Estimated by a model fitted to DFT

surrogate r²SCAN+rVV10 gives Ca(001)/Ti2N(111) (remark: this method has passed no lab check, and failed one on pairs that react) a W_sep of 1.58 J m-2. surrogate r²SCAN+rVV10 predicts that tetragonal W5Si3(100)/orthorhombic CoB(001) has a W_sep of 3.53 J m-2. surrogate r²SCAN+rVV10 predicts that cubic GaN(110)/monoclinic Ga2Se3(010) has a W_sep of 0.86 J m-2. surrogate r²SCAN+rVV10 predicts that Na(110)/IrO2(101) (remark: this method has passed no lab check, and failed one on pairs that react) has a W_sep of 2.24 J m-2. surrogate r²SCAN+rVV10 gives Im-3m Fe(110) on Pnma Sr3GeO(001) (remark: this method failed a lab check: work of separation) a W_sep of 1.25 J m-2. surrogate r²SCAN+rVV10 predicts that 4H SiC(0001)B/hexagonal K3Bi(0001) has a W_sep of 1.76 J m-2. surrogate r²SCAN+rVV10 predicts that hexagonal TaB2(0001)/rutile IrO2(101) has a W_sep of 5.73 J m-2. surrogate r²SCAN+rVV10 predicts that cubic TiC(100)/body-centered tetragonal In(110) has a W_sep of 1.23 J m-2. surrogate r²SCAN+rVV10 predicts that P63/mmc LaSeF(0001) on P-62m CaAgAs(10-10) has a W_sep of 1.8 J m-2. surrogate r²SCAN+rVV10 predicts that tetragonal TiAl(001)/tetragonal MnAl(001) has a W_sep of 5.01 J m-2. surrogate r²SCAN+rVV10 gives tetragonal TaAs(101)/cubic Yb(111) a W_sep of 2.78 J m-2. surrogate r²SCAN+rVV10 predicts that cubic LaPb3(100)/rosiaite-type PbSb2O6(10-12) (remark: this method failed a lab check: work of separation) has a W_sep of 2.2 J m-2.